ML-r2SCAN meta-GGA gives Ba2SrGe6 (Immm) an estimated band gap of 0.00 eV.
ML-r2SCAN+rVV10 with HSE06 band edges predicts that Re(0001)/1L-antimonene (remark: this method failed a lab check) has an electron barrier of 0.76 eV.
ML-r2SCAN meta-GGA predicts that La in an hcp Co matrix (T = 800 K) has a free energy of segregation to grain boundaries of -1.80 eV.
ML-HSE06+SOC predicts that the interface of Cd₀.₈₇₅Hg₀.₁₂₅S with In₀.₀₆₂₅Ga₀.₉₃₇₅As₀.₃₁₂₅Sb₀.₆₈₇₅, pseudomorphic on InAs(001) (remark: this method failed a lab check) has a hole barrier from the first layer into the second of -1.56 eV.
ML-HSE06+SOC gives the interface of AlP with In₀.₆₂₅Al₀.₀₆₂₅Ga₀.₃₁₂₅As₀.₆₂₅P₀.₃₇₅, pseudomorphic on In₀.₂₅Ga₀.₇₅As(110) (remark: this method failed a lab check) a hole barrier from the first layer into the second of -0.71 eV.
ML-r2SCAN meta-GGA gives a (111)-oriented AuSb₅ surface (Cmmm) a surface energy of 0.33 J/m2.
ML-r2SCAN+rVV10 gives Bi2InTe2BrCl4 (C2/c) a hole mass of 0.87 m_e.
ML-r2SCAN meta-GGA gives WTa₈Ti₇C₁₆ (P-1) a plasma frequency of 5.29 eV.
ML-r2SCAN meta-GGA gives Sc₂Si₃ (Pmmn) a phonon-limited resistivity at 300 K of 25.6 μΩ cm.
ML-r2SCAN meta-GGA gives Co₄Th₂In (I-42d) a shear modulus of 30.3 GPa.
ML-TASK predicts that AlY₂N₃ (C2/c) has an estimated band gap of 3.00 eV.
ML-r2SCAN+rVV10 predicts that Fm-3m RbF(100) deposited on Fm-3m CeO₂(110) (remark: this method failed a lab check) has a work of separation of 0.78 J/m².
ML-r2SCAN meta-GGA predicts that HgPdS2 (C2/c) (at 300 K) has an isotopically pure lattice thermal conductivity of 3.01 W/(m K).
ML-r2SCAN+rVV10 with HSE06 band edges predicts that R-3m RbDyS₂(0001) on I-42d AgAlTe₂(101) (remark: 4f levels left out) has a valence offset (film less substrate) of 1.44 eV.
ML-r2SCAN meta-GGA predicts that lanthanum phosphate (LaPO₄) (C2/c) has a static dielectric constant of 13.0.
ML-r2SCAN meta-GGA predicts that FeGe on top of 3C-SiC(001) has an interface energy of 2.20 J/m².
an ML model of the study of adsorption in HSE06+D4 (starting from r2SCAN's structures) gives a (001)-oriented Zn₂ZrU surface (P2₁/m) an adsorption energy of O by HSE06+D4 of -2.53 eV.
ML-r2SCAN meta-GGA predicts that S in Cu at 700 K has a free energy of segregation to grain boundaries of -0.96 eV.
ML-r2SCAN meta-GGA gives ZnMgSeTe (P-3m1) (at 300 K) an isotopically pure lattice thermal conductivity of 4.8 W/(m K).
ML-DD-r2SCANH with spin-orbit coupling gives Ti₂Sr₃O₇ (I4/mmm) an estimated band gap of 4.12 eV.
ML-r2SCAN+rVV10 with HSE06 band edges gives P4₂/nmc HfO₂(100) on I-42d ZnSnSb₂(110) a valence offset (film less substrate) of -3.97 eV.
ML-r2SCAN meta-GGA predicts that amorphous Ta52Ti19Sc16Si13 oxide (remark: a learned potential made the glass) has a formation energy of -2.99 eV/atom.
ML-r2SCAN0 gives NbLa₁₂Sb₃O₂₈ (C2/m) an estimated band gap of 5.77 eV.
ML-HSE06+SOC gives the interface of GaN with In₀.₁₂₅Al₀.₇₅Ga₀.₁₂₅N, pseudomorphic on Al₀.₇₅Ga₀.₂₅N(0001) (remark: this method failed a lab check) an electron barrier from the first layer into the second of 0.43 eV.